Estimates, from a fitted model

For each compound: ML-estimated band gap [eV]; ML-estimated isotropic shear modulus [GPa]; ML-estimated modulus of elasticity [GPa]; ML-estimated bulk modulus B [GPa]
P-3m1 Ge0.03Zr0.97S2 1.81, 26, 62, 38
N8 S3 Y5 1.93, 67, 170, 130
AlSb0.1As0.9 1.93, 41, 100, 73
Rb2MoSe4 1.77, 6.3, 16, 14
thallium molybdenum lead oxide (Tl2Mo2PbO8) 3.29, 14, 37, 35
Ge2 Te3 1.02, 11, 28, 24
copper nickel oxide (Cu1.8Ni0.2O) 2.41, 13, 33, 120
CdSe0.3Te0.7 1.40, 15, 41, 45